These calculated values have been blurred a little, so none is exact

{"formula": "corundum (alumina)", "case": "Ge-Ge pair (Ge(Al)–Ge(Al))", "xc": "approximate hybrid DFT (HSE06)", "remark": "some electrons of Ge_Al–Ge_Al(-4) may be the host's own", "(2-/4-) CTL above the VBM [eV]": 8.16}
{"formula": "disilicon dinitride oxide (Si₂N₂O)", "sg": "Cmc2₁", "case": "N-O pair (N(O)–O(N))", "xc": "approximate hybrid DFT (HSE06)", "binding energy of the complex (positive = bound) for N(O)⁻ + O(N)⁻ ⇌ (N(O)–O(N))²⁻ [eV]": 0.41}
{"formula": "cubic yttrium oxide", "sg": "Ia3̄", "case": "Ge-O pair (Ge(Y)–Oᵢ)", "xc": "approximate hybrid DFT (HSE06)", "binding energy of the complex (positive = bound) for Ge(Y)⁺ + Oᵢ⁰ ⇌ (Ge(Y)–Oᵢ)⁺ [eV]": 0.65}
{"formula": "HfZrO4", "sg": "Pc", "case": "La on Zr's site next to N on O's site, an ordered alloy", "xc": "approximate hybrid DFT (HSE06)", "(2+/+) CTL above the VBM [eV]": 1.65}
{"formula": "wurtzite GaN", "sg": "P63mc", "case": "F on N's site next to Si on Ga's site", "xc": "approximate hybrid DFT (HSE06)", "binding energy of the complex (positive = bound) for F(N)⁰ + Si(Ga)⁺ ⇌ (F(N)–Si(Ga))⁺ [eV]": 0.41}
{"formula": "zinc-blende aluminum arsenide", "sg": "F4̄3m", "case": "Be-C pair (Be(Al)–C(As))", "xc": "approximate hybrid DFT (HSE06)", "remark": "Be_Al–C_As(0) may not be converged", "(0/-) CTL above the VBM [eV]": -0.32}
{"formula": "wurtzite zinc oxide", "case": "diffusion of interstitial N, 1+ charge state, unpaired electrons: 2", "xc": "approximate DFT (r2SCAN)", "migration barrier in all three dimensions [eV]": 2.9}
{"formula": "4H-silicon carbide", "sg": "P6₃mc", "case": "defect pair of a substitutional vanadium impurity at the Si site and a native C interstitial", "xc": "approximate hybrid DFT (HSE06)", "(+/0) CTL below the CBM [eV]": 2.19}
{"formula": "HfO2", "sg": "Pca21", "case": "Ta on Hf's site next to Y on Hf's site", "xc": "approximate hybrid DFT (HSE06)", "binding energy of the complex (positive = bound) for Ta(Hf)⁰ + Y(Hf)⁻ ⇌ (Ta(Hf)–Y(Hf))⁻ [eV]": -0.1}
{"formula": "bixbyite indium oxide", "sg": "Ia3̄", "case": "Si-vacancy pair (Si(In)–V(O))", "xc": "approximate hybrid DFT (HSE06)", "binding energy of the complex (positive = bound) for neutral defects [eV]": 0.33}
{"formula": "anatase titanium dioxide", "sg": "I4₁/amd", "case": "N-H pair (N(O)–Hᵢ)", "xc": "approximate hybrid DFT (HSE06)", "binding energy of the complex (positive = bound) for N(O)⁻ + Hᵢ⁺ ⇌ (N(O)–Hᵢ)⁰ [eV]": 0.18}
{"formula": "m-zirconia", "case": "La-Mg pair (La(Zr)–Mg(Zr))", "xc": "approximate hybrid DFT (HSE06)", "binding energy of the complex (positive = bound) for EF at midgap [eV]": -0.07}